Estimated by a model fitted to DFT

compound	symmetry	system	theory	migration barrier [eV]
hexagonal La2O3	P-3m1, No. 164	S_i diffusion, charge state 0	ML-estimated hybrid DFT (HSE06)	0.97